non-crystalline Si0.74Al0.26O1.454N0.277 | ML-r²SCAN (remark: a learned potential made the glass) | formation energy -2.59 eV/atom